Rough figures, taken from calculations and perturbed at random

With approximate HSE06, we obtain for the first-neighbour pair formed by a single In atom replacing Ga and the V_Ga defect in wurtzite GaN (remark: In_Ga–v_Ga can rearrange into a lower defect) a binding energy (positive if they attract) (In_Ga(0) + v_Ga(-3) → In_Ga–v_Ga(-3)) of 0.39 eV.